Machine-learning estimates, not calculations

At the ML-DFT-HSE06 level, a pair made of I incorporated on the O sublattice and a vacancy on the O sublattice in monoclinic hafnium oxide shows an association energy (isolated defects minus complex) for I_{O}⁺ + V_{O}⁺ ⇌ (I_{O}–V_{O})²⁺ of 0.93 eV.